{"formula": "La₂SiO₅(100)–Ir(001) interface", "xc": "ML-r2SCAN+rVV10 with HSE06 band edges", "electron barrier [eV]": 3.29}
{"formula": "Li₂CO₃(001)–Al(111) interface", "xc": "ML-r2SCAN+rVV10 with HSE06 band edges", "electron barrier [eV]": 2.95}
{"formula": "TeO₂(100)–Pt(001) interface", "xc": "ML-r2SCAN+rVV10 with HSE06 band edges", "electron barrier [eV]": 2.31}
{"formula": "PbF₂(111)–Ga(010) interface", "xc": "ML-r2SCAN+rVV10 with HSE06 band edges", "electron barrier [eV]": 2.12}
{"formula": "Fe(110) on Si3N4(10−10) (α-silicon nitride structure)", "xc": "ML-r2SCAN+rVV10 with HSE06 band edges", "electron barrier [eV]": 3.71}
{"formula": "Ir(111) on BeAl2O4(100) (olivine structure)", "xc": "ML-r2SCAN+rVV10 with HSE06 band edges", "electron barrier [eV]": 5.73}
{"formula": "TiO2-ended BaTiO₃(001)–RuAl(110) interface", "xc": "ML-r2SCAN+rVV10 with HSE06 band edges", "electron barrier [eV]": 0.11}
{"formula": "brookite-structured TiO₂(110)–NiAl(110) interface", "xc": "ML-r2SCAN+rVV10 with HSE06 band edges", "electron barrier [eV]": 0.31}
{"formula": "YTaO₄(010)–CuZn(110) interface", "xc": "ML-r2SCAN+rVV10 with HSE06 band edges", "electron barrier [eV]": 1.19}
{"formula": "KCl(001)–In(101) interface", "xc": "ML-r2SCAN+rVV10 with HSE06 band edges", "electron barrier [eV]": 2.68}
{"formula": "ZnF₂(110)–Ni(001) interface", "xc": "ML-r2SCAN+rVV10 with HSE06 band edges", "electron barrier [eV]": 1.71}
{"formula": "Cu(001) on ThO2(110) (fluorite structure)", "xc": "ML-r2SCAN+rVV10 with HSE06 band edges", "electron barrier [eV]": 3.01}
{"formula": "ZnAl₂O₄(001)–Al(111) interface", "xc": "ML-r2SCAN+rVV10 with HSE06 band edges", "electron barrier [eV]": 1.74}
{"formula": "TiO2-ended BaTiO₃(001)–Sn(100) interface", "xc": "ML-r2SCAN+rVV10 with HSE06 band edges", "electron barrier [eV]": -0.04}
{"formula": "Na₂O(111)–TiN(001) interface", "xc": "ML-r2SCAN+rVV10 with HSE06 band edges", "electron barrier [eV]": 1.09}
{"formula": "α-cristobalite-structured SiO₂(101)–Cd(0001) interface", "xc": "ML-r2SCAN+rVV10 with HSE06 band edges", "electron barrier [eV]": 3.33}
{"formula": "ZnWO₄(010)–Ti(0001) interface", "xc": "ML-r2SCAN+rVV10 with HSE06 band edges", "electron barrier [eV]": 0.49}
{"formula": "LaScO₃(010)–CuZn(110) interface", "xc": "ML-r2SCAN+rVV10 with HSE06 band edges", "electron barrier [eV]": 3.01}
{"formula": "Ti-ended CaTiO₃(010)–In(101) interface", "xc": "ML-r2SCAN+rVV10 with HSE06 band edges", "electron barrier [eV]": 0.26}
{"formula": "YTaO₄(−111)–Ni(111) interface", "xc": "ML-r2SCAN+rVV10 with HSE06 band edges", "electron barrier [eV]": 1.94}
{"formula": "brookite-structured TiO₂(001)–Zn(0001) interface", "xc": "ML-r2SCAN+rVV10 with HSE06 band edges", "electron barrier [eV]": 0.42}
{"formula": "KCl(001)–Al(001) interface", "xc": "ML-r2SCAN+rVV10 with HSE06 band edges", "electron barrier [eV]": 3.18}
{"formula": "Ti(0001) on LaOCl(001) (matlockite structure)", "xc": "ML-r2SCAN+rVV10 with HSE06 band edges", "electron barrier [eV]": 1.17}
{"formula": "GaN(11−20)–CuZn(110) interface", "xc": "ML-r2SCAN+rVV10 with HSE06 band edges", "electron barrier [eV]": 1.37}